However they are worded, all statements below give machine-learned estimates of the named method's results, not calculations or measurements. Some random noise has been added.

The ML-predicted r2SCAN value of the work of adhesion (energy per area to part the interface into relaxed surfaces, leaving the impurity where the energy is lower) for the NiAl(110)/B-terminated ZrB2(0001) junction incorporating N at a coverage of 1/2 ML (remark: not checked against measurements) is 1.3 J/m^2.
Estimated relaxed work of separation (impurity left on the energetically preferred surface) for the In(101)/VC(001) interface with 9.3e14 B atoms per square centimetre (remark: not checked against measurements) (ML-predicted r2SCAN): 0.84 J/m^2.
Using ML-predicted r2SCAN, we find that the relaxed interfacial work of separation for the Sn(100)/Pd2Si(11-21) boundary decorated with 3.8 atoms/nm² of F (remark: not checked against measurements) is 0.68 J/m^2.
The ML-predicted HSE06 number for the association energy (positive means attraction) for neutral defects of the Nb(In)-Pt(In) associate in indium gallium zinc oxide (InGaZnO4) (P2/m, No. 10, an ordered alloy) is about -0.3 eV.
Checked the ML-predicted r2SCAN work of separation for a film of CoAl(110) on Al-terminated AlB2(0001) with 5.9 C atoms per square nanometre at the interface (remark: not checked against measurements) and got 3.10 J/m^2.
